Q: What does ML-HSE06 hybrid DFT give for amorphous As81Ta19 oxide (remark: a learned potential made the glass)?
A: The predicted E_gap (incl. tail states) is 4.43 eV.

Task: estimate the ML-r2SCAN meta-GGA result for a-YSiScAlOx (Y:Si:Sc:Al = 36:30:19:15) (remark: a learned potential made the glass).
Answer: predicted E_gap (incl. tail states) 4.46 eV

Task: estimate the ML-r2SCAN meta-GGA result for a-Sc-Y-Si-O-N (cation ratio Sc:Y:Si = 49:29:22, N/(N+O) = 0.2) (remark: a learned potential made the glass).
Answer: predicted E_gap (incl. tail states) 3.28 eV

Q: What does ML-HSE06 hybrid DFT give for a-SiSrOx (Si:Sr = 59:41) (remark: a learned potential made the glass)?
A: The predicted E_gap (incl. tail states) is 5.36 eV.

Task: estimate the ML-HSE06 hybrid DFT result for amorphous Si34Ta34La32 oxide (remark: a learned potential made the glass).
Answer: predicted E_gap (incl. tail states) 5.24 eV

Task: estimate the ML-HSE06 hybrid DFT result for a-Si-Sc-O-N (cation ratio Si:Sc = 97:3, N/(N+O) = 0.11) (remark: a learned potential made the glass).
Answer: predicted E_gap (incl. tail states) 5.05 eV

Q: What does ML-r2SCAN meta-GGA give for amorphous Y33Al33La27Ge7 oxide (remark: a learned potential made the glass)?
A: The predicted E_gap (incl. tail states) is 4.10 eV.

Task: estimate the ML-HSE06 hybrid DFT result for amorphous As69Mg31 oxide (remark: a learned potential made the glass).
Answer: predicted E_gap (incl. tail states) 4.44 eV

Q: What does ML-r2SCAN meta-GGA give for amorphous Si57Sc27Mg16 oxide (remark: a learned potential made the glass)?
A: The predicted E_gap (incl. tail states) is 4.31 eV.

Task: estimate the ML-HSE06 hybrid DFT result for amorphous Se61La39 oxide (remark: a learned potential made the glass).
Answer: predicted E_gap (incl. tail states) 4.64 eV

Task: estimate the ML-HSE06 hybrid DFT result for amorphous Y56Si39V5 oxynitride with 16% N (remark: a learned potential made the glass).
Answer: predicted E_gap (incl. tail states) 4.26 eV

Task: estimate the ML-r2SCAN+D3 result for amorphous Sb31Ga20Te42Se7 (remark: a learned potential made the glass).
Answer: predicted bandgap energy with band tails omitted 1.15 eV

Q: What does ML-HSE06 hybrid DFT give for non-crystalline silicon titanium oxide (Ti/(Si+Ti) = 0.1) (remark: a learned potential made the glass)?
A: The predicted E_gap (incl. tail states) is 5.46 eV.

Q: What does ML-r2SCAN+D3 give for amorphous As26Ga9Se65 (remark: a learned potential made the glass)?
A: The predicted bandgap energy with band tails omitted is 1.56 eV.

Q: What does ML-r2SCAN meta-GGA give for amorphous Si52Mg48 oxynitride with 39% N (remark: a learned potential made the glass)?
A: The predicted E_gap (incl. tail states) is 3.16 eV.

Task: estimate the ML-r2SCAN meta-GGA result for a-AlMgSiOx (Al:Mg:Si = 52:27:21) (remark: a learned potential made the glass).
Answer: predicted E_gap (incl. tail states) 4.07 eV

Q: What does ML-HSE06 hybrid DFT give for a-Ge–As–Te–S (13 at.% Ge, 19 at.% As, 14 at.% Te and 54 at.% S) (remark: a learned potential made the glass)?
A: The predicted bandgap energy with band tails omitted is 2.38 eV.

Q: What does ML-HSE06 hybrid DFT give for a-SiYOx (Si:Y = 67:33) (remark: a learned potential made the glass)?
A: The predicted E_gap (incl. tail states) is 5.83 eV.

Q: What does ML-r2SCAN meta-GGA give for a-Ta-Si-Al-O-N (cation ratio Ta:Si:Al = 63:32:5, N/(N+O) = 0.27) (remark: a learned potential made the glass)?
A: The predicted E_gap (incl. tail states) is 2.58 eV.

Q: What does ML-r2SCAN meta-GGA give for a-Ga-Sr-O-N (cation ratio Ga:Sr = 91:9, N/(N+O) = 0.12) (remark: a learned potential made the glass)?
A: The predicted E_gap (incl. tail states) is 2.75 eV.

Q: What does ML-HSE06 hybrid DFT give for a-SrGaTaOx (Sr:Ga:Ta = 60:27:13) (remark: a learned potential made the glass)?
A: The predicted E_gap (incl. tail states) is 4.47 eV.

Q: What does ML-r2SCAN meta-GGA give for a-SiYTaOx (Si:Y:Ta = 59:25:16) (remark: a learned potential made the glass)?
A: The predicted E_gap (incl. tail states) is 4.16 eV.

Q: What does ML-HSE06 hybrid DFT give for amorphous Sb68La32 oxynitride with 12% N (remark: a learned potential made the glass)?
A: The predicted E_gap (incl. tail states) is 3.38 eV.

Q: What does ML-HSE06 hybrid DFT give for a-Ge–As–Se (42 at.% Ge, 28 at.% As and 30 at.% Se) (remark: a learned potential made the glass)?
A: The predicted bandgap energy with band tails omitted is 1.61 eV.

Q: What does ML-HSE06 hybrid DFT give for a-Ge-Mg-O-N (cation ratio Ge:Mg = 84:16, N/(N+O) = 0.24) (remark: a learned potential made the glass)?
A: The predicted E_gap (incl. tail states) is 3.59 eV.

Task: estimate the ML-r2SCAN+D3 result for a-Ga–As–Se–S (28 at.% Ga, 17 at.% As, 20 at.% Se and 35 at.% S) (remark: a learned potential made the glass).
Answer: predicted bandgap energy with band tails omitted 1.95 eV

Task: estimate the ML-HSE06 hybrid DFT result for amorphous Si22Sb29Se24S25 (remark: a learned potential made the glass).
Answer: predicted bandgap energy with band tails omitted 2.08 eV

Task: estimate the ML-r2SCAN meta-GGA result for a-La-Ga-O-N (cation ratio La:Ga = 56:44, N/(N+O) = 0.4) (remark: a learned potential made the glass).
Answer: predicted E_gap (incl. tail states) 2.49 eV

Q: What does ML-HSE06 hybrid DFT give for a-Ga–Ge–Sb–S (15 at.% Ga, 11 at.% Ge, 40 at.% Sb and 34 at.% S) (remark: a learned potential made the glass)?
A: The predicted bandgap energy with band tails omitted is 1.57 eV.

Q: What does ML-r2SCAN meta-GGA give for a-SiAlOx (Si:Al = 71:29) (remark: a learned potential made the glass)?
A: The predicted E_gap (incl. tail states) is 4.84 eV.

Task: estimate the ML-HSE06 hybrid DFT result for a-TaSiSrOx (Ta:Si:Sr = 38:35:27) (remark: a learned potential made the glass).
Answer: predicted E_gap (incl. tail states) 5.07 eV

Q: What does ML-HSE06 hybrid DFT give for amorphous gallium yttrium oxide (Ga0.84Y0.16O1.5) (remark: a learned potential made the glass)?
A: The predicted E_gap (incl. tail states) is 4.29 eV.